formula; method; remark; n-type Schottky barrier [eV]
1L zirconium diselenide supported on titanium nitride (110); ML-r2SCAN+rVV10 with HSE06 band edges; this method failed a lab check; 0.21
1L bismuth oxybromide supported on PdBi2; ML-r2SCAN+rVV10 with HSE06 band edges; this method failed a lab check; -0.44
monolayer GaSe on PdTe2; ML-r2SCAN+rVV10 with HSE06 band edges; this method failed a lab check; 1.32
monolayer SnS2 on Sn(101); ML-r2SCAN+rVV10 with HSE06 band edges; this method failed a lab check; 0.19
1L zirconium trisulfide supported on magnesium (10-10); ML-r2SCAN+rVV10 with HSE06 band edges; this method failed a lab check; 0.05
1L α-In2Se3 (tetrahedral indium down) supported on hafnium nitride (100); ML-r2SCAN+rVV10 with HSE06 band edges; this method failed a lab check; 0.02
monolayer ZrSe3 on Co(0001); ML-r2SCAN+rVV10 with HSE06 band edges; this method failed a lab check; 0.20
monolayer GeS on CoSi2(111); ML-r2SCAN+rVV10 with HSE06 band edges; this method failed a lab check; 1.29
1L WSi2N4 supported on arsenic (0001); ML-r2SCAN+rVV10 with HSE06 band edges; this method failed a lab check; 1.50
1L α-In2Se3 (octahedral indium down) supported on graphite; ML-r2SCAN+rVV10 with HSE06 band edges; this method failed a lab check; -0.17
1L zirconium trisulfide supported on cobalt disilicide (110); ML-r2SCAN+rVV10 with HSE06 band edges; this method failed a lab check; 0.15
1L hafnium disulfide supported on ruthenium (10-10); ML-r2SCAN+rVV10 with HSE06 band edges; this method failed a lab check; 0.56
monolayer WSSe (S side down) on Zn(0001); ML-r2SCAN+rVV10 with HSE06 band edges; this method failed a lab check; 0.37
monolayer SnS on Ni(111); ML-r2SCAN+rVV10 with HSE06 band edges; this method failed a lab check; 0.77
monolayer Bi2Se3 on Pd(100); ML-r2SCAN+rVV10 with HSE06 band edges; this method failed a lab check; -0.47
1L zirconium diselenide supported on titanium disulfide; ML-r2SCAN+rVV10 with HSE06 band edges; this method failed a lab check; 0.88
1L germanium monosulfide supported on molybdenum (110); ML-r2SCAN+rVV10 with HSE06 band edges; this method failed a lab check; 1.04
1L molybdenum ditelluride supported on molybdenum (111); ML-r2SCAN+rVV10 with HSE06 band edges; this method failed a lab check; 0.63
1L indium monoselenide supported on rhodium (100); ML-r2SCAN+rVV10 with HSE06 band edges; this method failed a lab check; 0.70
1L MoSSe (Se side down) supported on thallium (10-10); ML-r2SCAN+rVV10 with HSE06 band edges; this method failed a lab check; 0.49
monolayer HfS2 on Cu(111); ML-r2SCAN+rVV10 with HSE06 band edges; this method failed a lab check; 0.25
1L platinum ditelluride supported on zinc (10-10); ML-r2SCAN+rVV10 with HSE06 band edges; this method failed a lab check; 0.70
1L bismuth oxychloride supported on iridium (100); ML-r2SCAN+rVV10 with HSE06 band edges; this method failed a lab check; -0.01
1L germanium monosulfide supported on chromium (100); ML-r2SCAN+rVV10 with HSE06 band edges; this method failed a lab check; 1.08